Output of a DFT surrogate (not simulated directly).

ML-r2SCAN+rVV10 run on ordered Hg0.2Cd0.8S [I-4m2, No. 119], (116) surface plane finished: ionization potential = 6.15 eV
ML-r2SCAN run on SrSi2O5 [Cmcm, No. 63], (010) surface plane finished: ionization potential = 5.81 eV